Approximate values: calculated results with some random noise added.

The approximate r2SCAN+rVV10 data give the work of separation for an I-4 zinc aluminum telluride (100)/Fm-3m chromium nitride (100) stack as 0.43 J/m2.
The short answer is that the approximate r2SCAN meta-GGA migration energy along [0 1 0] for germanium diffusing interstitially in orthorhombic yttrium trifluoride (q=+4) is about 1.7 eV.
What does approximate HSE06 with spin–orbit coupling give for the hole barrier from InAs0.0625P0.9375 into In0.75Al0.25As of InAsP (P content 93.75%)/InAlAs (In content 75%), pseudomorphic on GaSb(001)? about -0.3 eV.
Using approximate r2SCAN meta-GGA, we find that the maximum E_saddle among steps that move the dopant for Y migration by the vacancy mechanism in HfO2 (P21/c, monoclinic, on Hf's site, paired with a vacancy of Hf, charge -5) (remark: The guest and the vacancy have formal charges of one sign, so they may repel, and be kept together only by the definition) is 2.3 eV.
Going by approximate PBE0, the transition level (−/3−) above E_v for a Zn_Al-Zr_Al pair in α-aluminum oxide (R-3c) (remark: Zn_Al–Zr_Al(-3) has rearranged away from the named sites; some electrons of Zn_Al–Zr_Al(-3) may be the host's own) should be 8.4 eV.
In this work, the electron barrier from AlN into Al0.875Ga0.125N for aluminum nitride/AlGaN (Al content 87.5%), pseudomorphic on AlN(0001) at the approximate HSE06 with spin–orbit coupling level is about -0.23 eV.
The approximate LDA (VASP, on a learned potential's structure, mesh ang: 32) prediction for the mean segregation energy ΔE_seg per point defect of the S-decorated (10-12) grain boundary of Ru (interstitial site no. 1) is -1.15 eV.
With approximate HSE06 hybrid DFT, the metastable donor level (+/0) above E_v for a F_O-H_i pair in sinoite (disilicon dinitride oxide) (remark: the host may rearrange around F_O–H_i(0)) is 1.08 eV.
